Estimated by a model fitted to DFT

When the 1NN complex of one Ba atom in place of a host Si atom with N occupying one O site in orthorhombic Si2N2O is calculated with surrogate HSE06 (remark: shallow levels aren't counted), the -1/-2 ionization level above the VBM is 3.56 eV.

We ran surrogate HSE06 on Sn at a site normally held by Zr immediately neighbouring P substituting for Si in zircon (ZrSiO4) and found that its neutral-state association energy is 1.21 eV.

When an extra, interstitial copper atom beside hafnium replacing a zirconium atom in monoclinic ZrO2 is calculated with surrogate HSE06, the binding energy (positive if they attract) (Hf_Zr(0) + Cu_i(+1) → Hf_Zr–Cu_i(+1)) is 0.02 eV.

We ran ML-estimated r2SCAN on the -1 state of Re on the C site paired with a C vacancy in 3C-SiC and found that its rate-limiting migration barrier is 4.61 eV.

When Nb atom at an interstitial site [+2] in zinc-blende CdTe is calculated with ML-predicted HSE06, the hopping barrier for long-range diffusion is 1.31 eV.

When a single Sc atom replacing O and the Li interstitial on neighbouring sites in bixbyite Sc2O3 is calculated with surrogate HSE06 (remark: shallow levels aren't counted), the transition level for +2/+1 relative to the VBM is 3.81 eV.

We ran ML-predicted HSE06 on Ni on Si's site next to interstitial C in diamond cubic Si (remark: shallow levels aren't counted) and found that its transition level above valence band (0/-1) is 0.74 eV.

We ran estimated HSE06 on the Be_Si-Sn_Si complex in α-quartz SiO2 (P3221) (remark: shallow levels aren't counted) and found that its energy of the -1/-2 transition above the valence band top is 3.13 eV.

We ran estimated HSE06 on In substituting for Al paired with K substituting for Al at nearest-neighbour distance in θ-Al2O3 (remark: shallow levels aren't counted) and found that its thermodynamic charge transition level (+2/+1) from the valence band is 0.27 eV.

When the Br_O–V_O complex with charge +3 in HfSiO4 (I41/amd) (zircon-type) is calculated with ML-r2SCAN, the kinetic barrier to long-range diffusion is 3.15 eV.

We ran estimated HSE06 on a complex of Cr at an interstitial site and the O vacancy at nearest-neighbour separation in cassiterite (SnO2) and found that its reaction energy gain for v_O(+2) + Cr_i(+1) → v_O–Cr_i(+3) is 0.1 eV.

We ran estimated HSE06 on Cl in place of one O atom next to a vacant Ge site in rutile GeO2 (P42/mnm) and found that its reaction energy gain for Cl_O(+1) + v_Ge(-3) → Cl_O–v_Ge(-2) is 3.25 eV.

We ran ML-predicted r2SCAN on Y in interstitial configuration carrying total charge +3 in zinc-blende BAs and found that its rate-limiting migration barrier is 2.51 eV.

We ran ML-predicted HSE06 on Ga on As's site next to Ge on Ga's site in zinc-blende GaAs (remark: shallow levels aren't counted) and found that its energy of the +1/0 transition above the valence band top is 0.11 eV.

When Re on Sr's site next to Zn on Sr's site in tetragonal SrTiO3 is calculated with ML-HSE06 (remark: shallow levels aren't counted), the ε(+3/+2) − E_V is 1.86 eV.

When a vacancy of Si next to interstitial N in zinc-blende SiGe (F-43m) (an ordered alloy) is calculated with estimated HSE06, the binding energy (positive if they attract) (between neutral defects) is 1.87 eV.

We ran estimated HSE06 on iron at an indium site next to sodium substituting for indium in bixbyite In2O3 and found that its binding energy at E_F = mid-gap is 0.37 eV.

We ran surrogate HSE06 on Sn on Zn's site next to a vacancy of Se in zinc-blende ZnSe (F-43m) (remark: shallow levels aren't counted) and found that its 0/-1 thermodynamic level below the CBM is 0.05 eV.

We ran surrogate HSE06 on the 1NN complex of Sc occupying one Be site with substitutional Nb on the Be site in bromellite (BeO) (remark: shallow levels aren't counted) and found that its transition level below conduction band (0/-1) is 1.81 eV.

We ran ML-predicted HSE06 on the 1NN complex of a single Si atom replacing Hf with Li occupying one Hf site in polar orthorhombic HfO2 and found that its binding energy in the neutral charge state is 1.31 eV.

We ran ML-predicted HSE06 on the In_La-W_La pair in A-type La2O3 and found that its energy gain upon In_La(0) + W_La(+1) → In_La–W_La(+1) is 0.28 eV.

When the W_Ga substitutional defect adjacent to interstitial F in wurtzite GaN (P63mc) is calculated with ML-predicted HSE06, the binding energy (positive if they attract) (between neutral defects) is 3.15 eV.

We ran ML-predicted HSE06 on Ge replacing a Si atom next to an extra, interstitial Na atom in β-Si3N4 and found that its binding energy of the neutral pair is 0.78 eV.

When an extra Be atom between lattice sites immediately neighbouring P occupying one B site in h-BN (P63/mmc) is calculated with surrogate HSE06 (remark: shallow levels aren't counted), the (+1/0) level measured from the valence band maximum is 3.2 eV.

We ran ML-predicted r2SCAN on O(Co) diffusing via V(Co) in Co (hcp) and found that its activation energy for migration is 0.81 eV.

When the nearest-neighbour configuration of a single Mn interstitial and substitutional Sb on the Ga site in monoclinic Ga2O3 is calculated with ML-predicted HSE06 (remark: shallow levels aren't counted), the +3/+2 thermodynamic level below the CBM is 1.38 eV.

We ran ML-estimated r2SCAN on F on Si moving with a neighbouring V_Si in CoSi2 (fluorite-type) and found that its migration barrier is 2.07 eV.

When Hf interstitial in charge state +2 in zinc-blende GaP is calculated with estimated r2SCAN, the migration barrier is 1.58 eV.

When a complex of Ga at a site normally held by In and a single Ga vacancy at nearest-neighbour separation in crystalline InGaZnO4, with Ga and Zn ordered in rows is calculated with ML-predicted HSE06 (remark: shallow levels aren't counted), the -2/-3 level, VBM-referenced is 1.72 eV.

We ran surrogate HSE06 on C in place of one Zn atom beside As at an O site in wurtzite ZnO and found that its reaction energy gain for As_O(+1) + C_Zn(+2) → As_O–C_Zn(+3) is 1.14 eV.

When Cu on W's site next to Ge on W's site in 2H-WSe2 is calculated with ML-HSE06 (remark: shallow levels aren't counted), the ε(0/-1) measured down from the conduction band edge is 1.23 eV.

When the Ca_Hf-Mn_Hf complex in Hf0.5Zr0.5O2 in hafnia's polar orthorhombic form, with Hf and Zr in alternate (001) planes is calculated with ML-predicted HSE06 (remark: shallow levels aren't counted), the distance of the -4/-5 level below the conduction band is 0.44 eV.